According to ML-r²SCAN+rVV10 and r²SCAN, Bi₃NpCeK₄S₁₀ (I-4, #82) has a hole-polaron binding energy Eb of 122 meV.
According to ML-r2SCAN meta-GGA, In3AsTe3 (Pmm2) has a hole-polaron binding energy Eb of 10 meV.
According to ML-r2SCAN meta-GGA, Mn₂Pb₇Si₆O₂₁ (R3c, #161) has a hole-polaron binding energy Eb of 318 meV.
According to ML-r2SCAN meta-GGA, BiGdO₃ (bismuth gadolinium oxide) (C2/c, #15) has a hole-polaron binding energy Eb of 265 meV.
According to ML-r²SCAN+rVV10 and r²SCAN, SbAs (C2/m, #12) has a hole-polaron binding energy Eb of 1.6 meV.
According to ML-r2SCAN meta-GGA, Nd3AlO6 (R-3) has a hole-polaron binding energy Eb of 300 meV.
According to ML-r2SCAN meta-GGA, ZnTiTa2O8 (P2) has a hole-polaron binding energy Eb of 307 meV.
At the ML-r²SCAN+rVV10 and r²SCAN level, Mg₂HgSe₃ (magnesium mercury selenide) (Cc, #9) shows a hole-polaron binding energy Eb of 47 meV.
At the ML-r2SCAN meta-GGA level, KSrP (P63/mmc) shows a hole-polaron binding energy Eb of 50 meV.
At the ML-r2SCAN meta-GGA level, Al₈Ca₄Ra₃Si₆O₃₂ (I4/mmm, #139) shows a hole-polaron binding energy Eb of 400 meV.
According to ML-r2SCAN meta-GGA, Sm2Y3Rh5C3O9 (Cm) has a hole-polaron binding energy Eb of 107 meV.
At the ML-r2SCAN meta-GGA level, Mg₂LaPN₄ (I-42m, #121) shows a hole-polaron binding energy Eb of 140 meV.